Estimates, from a fitted model

compound | ML-estimated Young's modulus [GPa]
FeCo₀.₁Rh₀.₉ is 190
Nd₃IO₄ is 91
Sb₅V is 68
BaAl₂Sn₃Ge₃C₂ is 89
MoC is 546
BiIn₂S₄ is 48.2
ZrGe₆Os₆ is 260
CoAl₁₂ is 129
hexagonal Ti₃InAlN (P6₃/mmc) is 214
In1.31Gd0.69Si2O7 is 165
RhB₂ is 302
Sc₀.₈₉Nb₀.₁₁Fe₂ is 156
cubic HfTaTiVWC₅ (Fm-3m) is 472
Zn₀.₁Be₀.₉ is 271
Nb₀.₈₈Al₀.₇₆Co₆.₃₂Ni₀.₀₄ is 222
Ba₂Ce₂Sm₄Al₄O₁₇ is 214
Tb₂Si₃O₉ is 140
hexagonal Ta₃Al₁.₁C₁.₄N₀.₄ (P6₃/mmc) is 320
Ga0.92Ni0.08 is 98
Zr₃AlSi₂ is 224
AgMnInSe₃ is 38.5
Ti₀.₉₂Nb₀.₀₈C is 466
NiPY is 164
Ta₀.₉₈Ti₀.₉₇₀₂Gd₀.₀₀₉₈V₀.₀₄C₂ is 511